Machine-learning estimates for known or invented materials

Calculations on V_P in ordered InAs0.5P0.5 (I-42d) with ML-DD-RSH-CAM (remark: further charges may be stable) yield a (0/+1) thermodynamic transition level above the valence band edge of 0.86 eV.
With ML-r2SCAN+rVV10 with HSE06 band edges, we obtain for interstitial S in Pr2Y6V3Ga2S18 (P212121) (remark: further charges may be stable; 4f levels left out) a (0/+1) thermodynamic transition level above the valence band edge of 0.46 eV.
Calculations on H_i in CdGeAs2 (I-42d) with ML-HSE06 (remark: further charges may be stable) yield a (0/+1) thermodynamic transition level above the valence band edge of 0.51 eV.
With ML-r2SCAN with HSE06 band edges, we obtain for As_Cu in La2Cu2O2TeS (P4mm) (remark: further charges may be stable) a (0/+1) thermodynamic transition level above the valence band edge of 0.75 eV.